Neural-network predictions for possibly hypothetical materials:

HfBSiOxNy glass (Hf:B:Si = 89:5:6, O:N = 56:44); ML-r2SCAN with HSE06's shift (remark: a learned potential made the glass; this method failed a lab check); estimated band gap energy by the Tauc method: 3.44 eV